# Estimates from a network trained on simulations for possibly hypothetical materials (not calculations)

Calculations on NaInSnSe4 [P21] with ML-r2SCAN+rVV10 yield an effective mass (holes) of 1.05 m0.
With ML-r2SCAN+rVV10, we obtain for In7S10 [R32] an effective mass (holes) of 6.5 m0.
With ML-r2SCAN+rVV10, we obtain for Mg$_{6}$Si$_{3}$GeP$_{2}$O$_{19}$ [P$\bar{1}$] an effective mass (holes) of 8.8 m0.
Calculations on Ge$_{3}$Se$_{4}$ [P$\bar{1}$] with ML-DFT (r2SCAN) yield an effective mass (holes) of 0.79 m0.
With ML-r2SCAN+rVV10, we obtain for Sr$_{4}$PdSe$_{3}$ [I$\bar{4}$] an effective mass (holes) of 1.12 m0.
Calculations on NdAgP4O12 [P21/c] with ML-DFT (r2SCAN) yield an effective mass (holes) of 26.4 m0.
With ML-DFT (r2SCAN), we obtain for ordered Ba$_{0.5}$Ca$_{1.5}$NBr [P3m1] an effective mass (holes) of 9.9 m0.
Calculations on Sr$_{32}$Te$_{24}$SeS$_{7}$ [Pmc2$_{1}$] with ML-DFT (r2SCAN) yield an effective mass (holes) of 0.94 m0.